Machine-learning estimates, not calculations

Q: What does surrogate HSE06 give for the (Coᵢ + La_Al) complex in alpha-alumina?
A: The binding energy (positive if they attract) (La_Al(0) + Co_i(+3) → La_Al–Co_i(+3)) is 0.51 eV.